According to ML-HSE06, a (10-14)-oriented surface of K<sub>4</sub>CdP<sub>2</sub> (R-3m) (from the bulk band edges) has an ionization potential of 2.8 eV.
At the ML-r2SCAN level, La<sub>8</sub>Co<sub>3</sub>Pt<sub>2</sub> (C2/m) shows a formation energy of -0.3 eV/atom.
At the ML-r2SCAN level, largely disordered AlRe/a-HfO<sub>2</sub> (remark: a learned potential made the glass) shows a unrelaxed work of separation of 3.0 J/m².
At the ML-r2SCAN level, Mn<sub>5</sub>V<sub>6</sub>TcMoRu (P4/mmm) shows a bulk modulus of 135 GPa.